crystal & space group & functional & onset of direct absorption at 10 per μm [eV] \\
\hline
cubic Ag₃RbSe₄Zr & P-43m & ML-r²SCAN+rVV10 shifted to the HSE06 gap & 3.5 \\
Rb4KReO6 & C2/m & ML-r²SCAN shifted to the HSE06 gap & 4.1 \\
Ba2TeSO6 & P21/m & ML-r²SCAN shifted to the HSE06 gap & 5.0 \\
Li4YF7 & F-43m & ML-r²SCAN shifted to the HSE06 gap & 10.2 \\
trigonal AsBa₂NZn & P-3m1 & ML-r²SCAN shifted to the HSE06 gap & 2.1 \\
C2H6NiO6 & P21/c & ML-r²SCAN+U+rVV10 shifted to the HSE06 gap & 6.8 \\
monoclinic Ce₂Cs₃LiTe₆ & C2/m & ML-r²SCAN+rVV10 shifted to the HSE06 gap & 1.7 \\
monoclinic K₃S₃Sc & P2/c & ML-r²SCAN+rVV10 shifted to the HSE06 gap & 4.3 \\
monoclinic Al₄O₁₂ScY₃ & Pm & ML-r²SCAN shifted to the HSE06 gap & 7.3 \\
Ba3Sn4P6 & P21/m & ML-r²SCAN+rVV10 shifted to the HSE06 gap & 2.3 \\
monoclinic Cu₈O₁₆RhSr₇ & Cm & ML-r²SCAN+U shifted to the HSE06 gap & 2.7 \\
orthorhombic CsGdMnS₃ & Cmcm & ML-r²SCAN+rVV10 shifted to the HSE06 gap & 3.6 \\
Ag2BiGaO4 & Pmn21 & ML-r²SCAN shifted to the HSE06 gap & 3.4 \\
monoclinic Br₂CMnN₂Ni & Cm & ML-r²SCAN shifted to the HSE06 gap & 3.8 \\
CaCr6CoAs6O26 & P212121 & ML-r²SCAN+U shifted to the HSE06 gap & 5.2 \\
cubic FNSr₂ & Fd-3m & ML-r²SCAN shifted to the HSE06 gap & 3.1 \\